Crystal; Method; Remark; p-SBH [eV]
InS(010) (Pnnm) covered by Ta4AlC3(0001) (P6_3/mmc); ML-r²SCAN+rVV10 with HSE06 band edges; this method failed a lab check; 1.13
Bi2MoO6(120) (Pca2_1) covered by NbN(10-10) (P-6m2); ML-r²SCAN+rVV10 with HSE06 band edges; this method failed a lab check; 2.53
Y3TaO7(110) (C222_1) covered by NiSi2(111) (Fm-3m); ML-r²SCAN+rVV10 with HSE06 band edges; this method failed a lab check; 4.00
AgCd2GaS4(010) (Pmn2_1) covered by WSi2(001) (I4/mmm); ML-r²SCAN+rVV10 with HSE06 band edges; this method failed a lab check; 1.75